Estimated by a model fitted to DFT

formula, case, functional, result
m-HfO2, Ag substituting for Hf directly beside Mg occupying one Hf site, estimated HSE06, binding energy for Ag_Hf(-1) + Mg_Hf(0) → Ag_Hf–Mg_Hf(-1) 1.06 eV
θ-Al2O3, nearest-neighbor pair of substitutional Te on the O sublattice and Br at an O site, estimated HSE06, fixed-charge binding energy (q = +3) -0.17 eV